Compound  Space group  System  Functional  Remark  Result
triclinic SrRu$_{2}$O$_{4}$ (1$\bar{1}$0) surface  P$\bar{1}$, triclinic  from the bulk band edges  ML-DFT-HSE06  -  ionization potential (IP) 4.46 eV
GaGe6Te8  R-3  (0001) surface  ML-r2SCAN+rVV10  -  surface formation energy 0.19 J/m²
monoclinic Sr$_{2}$La$_{5}$F$_{9}$ (311) surface  C2/m, monoclinic  -  ML-DFT-r2SCAN  -  workfunction 2.43 eV
ZnTe/In$_{0.6875}$Al$_{0.125}$Ga$_{0.1875}$As$_{0.3125}$P$_{0.6875}$ interface (substrate: InP(001))  -  -  ML-HSE06 with spin–orbit coupling  this method failed a lab check  hole barrier from ZnTe into In$_{0.6875}$Al$_{0.125}$Ga$_{0.1875}$As$_{0.3125}$P$_{0.6875}$ 0.40 eV